Estimates for ideal, clean interfaces

When AlSb (110) with an Ir₄Si₅ (10-1) overlayer is calculated with estimated r²SCAN+rVV10 (remark: this method failed a lab check: work of separation), the separation work is 1.53 J m⁻². We ran estimated r²SCAN+rVV10 on CdCN₂ (01-12) with a SrRuO₃ (010) overlayer (remark: this method failed a lab check: work of separation) and found that its separation work is 1.37 J m⁻². When CuAu(101) on TiB(101) (FeB structure) is calculated with estimated r²SCAN+rVV10 (remark: this method has passed no lab check, and failed one on pairs that react), the ideal work of separation (W_sep) is 2.98 J m⁻². We ran estimated r²SCAN+rVV10 on AgMg(110) on PdCoO2(01−12) (delafossite structure) (remark: this method has passed no lab check, and failed one on pairs that react) and found that its ideal work of separation (W_sep) is 2.05 J m⁻².